In0.125Al0.875As–Si0.1875Ge0.8125 heterointerface, coherently strained to (110)-oriented GaAs by ML-HSE06 + SOC (remark: this method failed a lab check) -> electron barrier from In0.125Al0.875As into Si0.1875Ge0.8125 -0.06 eV
sodium lanthanum bromide Na3LaBr6 [No. 12] by ML-r2SCAN+rVV10 -> estimated band gap 4.54 eV
SnGeSbTe glass (atomic ratio Sn:Ge:Sb:Te = 11:47:12:30) by ML-r2SCAN+rVV10 (remark: a learned potential made the glass) -> elastic modulus (E) 40.0 GPa
SrGeO3–KNbO3 heterointerface, coherently strained to (001)-oriented AgNbO3 by an ML model of a dielectric-dependent hybrid + SOC (remark: this method failed a lab check) -> hole barrier from SrGeO3 into KNbO3 0.25 eV
GeSiTeS glass (atomic ratio Ge:Si:Te:S = 40:2:10:48) by an ML model of a learned potential -> ρ 3.54 g/cm^3
intermetallic MgPt5Ag2 [No. 139] by ML-r2SCAN meta-GGA -> bulk elastic modulus 187 GPa
lanthanum gallium oxide LaGaO3 [No. 62], In_La defect, in the growth that favours it most by ML-r2SCAN with HSE06 band edges (remark: further charges may be stable) -> formation energy (EF = Eg/2) 1.36 eV
glassy FeNbB (atomic ratio Fe:Nb:B = 59:23:18) by ML-r2SCAN meta-GGA (remark: a learned potential made the glass) -> ρ 7.72 g/cm^3
cadmium gold gallium sulfide Cd2AuGaS4 [No. 121], neutral V_Ga defect, Ga-rich by ML-r2SCAN+rVV10 -> formation energy E_f 4.25 eV
GaAsTe glass (atomic ratio Ga:As:Te = 51:44:5) by an ML model of a learned potential -> ρ 4.86 g/cm^3
β-Al0.5In0.25Ga1.25O3–β-ScGaO3 heterointerface, coherently strained to (010)-oriented β-Ga2O3 by an ML model of a dielectric-dependent hybrid + SOC (remark: this method failed a lab check) -> hole barrier from β-Al0.5In0.25Ga1.25O3 into β-ScGaO3 0.00 eV
intermetallic ScTiNi [No. 129] by ML-r2SCAN meta-GGA -> ΔEf -0.30 eV/atom